ML estimates for known or invented materials.

KTlS<sub>2</sub> (R-3m) | ML-r²SCAN | bulk over shear modulus: 2.06
C<sub>10</sub>H<sub>22</sub>O<sub>2</sub> (P2<sub>1</sub>/c) | ML-r2SCAN+rVV10 | bulk over shear modulus: 1.86